Machine-learning estimates, not calculations

HfZrO4 (Pc), Mg_Zr-Co_i pair, an ordered alloy by ML-HSE06 (remark: shallow levels aren't counted) → 0/-1 thermodynamic level (from VBM) 3.32 eV
4H-SiC (P63mc), F_Si-Sc_Si complex by ML-estimated HSE06 (remark: shallow levels aren't counted) → 0/-1 ionization level above the VBM 2.16 eV
β-Ga2O3, missing Ga atom next to a Li interstitial by ML-predicted HSE06 (remark: shallow levels aren't counted) → transition level for +1/0 relative to the VBM 1.19 eV
wurtzite GaN (P63mc), single As atom replacing Ga next to a single Zr atom replacing Ga by surrogate HSE06 (remark: shallow levels aren't counted) → (+3/+1) level measured from the valence band maximum 1.88 eV
zinc-blende SiGe (F-43m), F_i interstitial beside a beryllium atom at an interstitial site, an ordered alloy by estimated HSE06 (remark: shallow levels aren't counted) → ε(+1/-1) referenced to the valence band edge 0.78 eV
wurtzite AlN, Li on Al's site next to Mo on Al's site by ML-predicted HSE06 (remark: shallow levels aren't counted) → ε(+2/+1) above the valence band maximum 0.31 eV
zircon-type HfSiO4, Be on Hf's site next to Ge on Hf's site by estimated HSE06 (remark: shallow levels aren't counted) → +1/0 charge-state transition energy above the VBM 0.58 eV
2H-MoS2, Ge on Mo's site next to La on Mo's site by ML-estimated HSE06 (remark: shallow levels aren't counted) → transition level above valence band (-1/-2) 0.86 eV
magnesium oxide, complex formed by a vanadium interstitial defect and a scandium-for-magnesium substitution by ML-predicted HSE (remark: shallow levels aren't counted) → (0/-) defect level above the top of the valence band 6.32 eV
BN (F-43m), O_N substitutional defect and Zr substituting for B side by side by surrogate HSE06 (remark: shallow levels aren't counted) → +2/+1 charge-state transition energy above the VBM 3.22 eV
zinc-blende GaAs, As_Ga-Sn_Ga pair by ML-HSE06 (remark: shallow levels aren't counted) → +3/+2 level, VBM-referenced 0.16 eV
anatase TiO2, one Lu atom in place of a host Ti atom and one Fe atom in an interstitial position on neighbouring sites by ML-estimated HSE06 (remark: shallow levels aren't counted) → +1/0 level relative to the VBM 2.42 eV
silicon, N_Si-Pd_Si complex by surrogate HSE06 (remark: shallow levels aren't counted) → transition level for +1/0 relative to the VBM 0.42 eV
hexagonal La2O3, Cl_O-F_i pair by ML-estimated HSE06 (remark: shallow levels aren't counted) → E(+2/0) − E_VBM 1.08 eV
rutile SnO2, nearest-neighbor pair of phosphorus at an oxygen site and nitrogen in place of one oxygen atom by surrogate HSE06 (remark: shallow levels aren't counted) → transition level above valence band (+5/+4) 0.44 eV
α-quartz SiO2, one Fe atom in an interstitial position and Mg occupying one Si site side by side by estimated HSE06 (remark: shallow levels aren't counted) → +1/0 level relative to the VBM 2.46 eV